Within an ML model of the study of adsorption in HSE06 (starting from r2SCAN's structures), the (1 0 0) surface plane of Li8GeS6 (#33) is found to have an energy of adsorption of CO from the Heyd–Scuseria–Ernzerhof (HSE06) functional of -0.30 eV.